1. EuGdSb2 [C2221, No. 20]: ML-r2SCAN+rVV10 plasma frequency 2.1 eV
2. a-Y0.82Nb0.07Zr0.05Hf0.06O0.68N0.63: ML-r2SCAN with HSE06's shift (remark: a learned potential made the glass; this method failed a lab check) predicted Tauc gap 3.1 eV
3. SnAs2P2PbN8 (11-1) [P-1, No. 2], from the bulk band edges: ML-hybrid DFT (HSE06) VBM depth below vacuum 5.9 eV
4. Ga15RuSb8As8 [C2, No. 5]: ML-r2SCAN+rVV10 shear elastic modulus 33 GPa